Machine-learning estimates for known or invented materials (not first-principles results):

| formula | functional | remark | static dielectric constant |
|---|---|---|---|
| amorphous Sb21Ge46S17Te16 | ML-DFT (r2SCAN) | a learned potential made the glass | 29.0 |